Machine-learning estimates, not calculations

When Pnma Co2Si(101) grown on R-3m RbSmO2(10-11) is calculated with ML-predicted r²SCAN+rVV10 (remark: this method failed a lab check: work of separation), the work of separation per unit area is 1 J/m².
We ran ML-predicted r²SCAN+rVV10 on Im-3m Nb(100) grown on Pna21 MgGeN2(100) (remark: this method failed a lab check: work of separation) and found that its work of separation per unit area is 2.9 J/m².
We ran ML-predicted r²SCAN+rVV10 on P-62m Pd2Si(0001) grown on P21/c MoO2(100) and found that its work of separation per unit area is 1.6 J/m².
When P-3m1 Ti2O(10-10) on Fm-3m Cu(110) is calculated with ML-predicted r²SCAN+rVV10, the work of separation per unit area is 4 J/m².
When Fm-3m CoSi2(111) grown on P6/mmm YGa2(0001) is calculated with ML-predicted r²SCAN+rVV10, the work of separation per unit area is 2.8 J/m².
When I4/mmm SnF4(001) on F-43m AlP(110) is calculated with ML-predicted r²SCAN+rVV10, the work of separation per unit area is 1.4 J/m².
When P-3m1 La2O2S(01-11) grown on P63mc AlN(10-10) is calculated with ML-predicted r²SCAN+rVV10, the work of separation per unit area is 1.5 J/m².
We ran ML-predicted r²SCAN+rVV10 on P63/mcm Y5Si3(10-10) on Cmcm AgCuS(110) (remark: this method failed a lab check: work of separation) and found that its work of separation per unit area is 3 J/m².